Within ML-r2SCAN meta-GGA, monoclinic C23H45Se3In3 (P21, no. 4) is found to have a r2SCAN gap without the coupling of 3.49 eV.
Within ML-r2SCAN meta-GGA, trigonal Tm5Se5Cl2F3 (P3m1, no. 156) (remark: 4f levels left out) is found to have a r2SCAN gap without the coupling of 2.24 eV.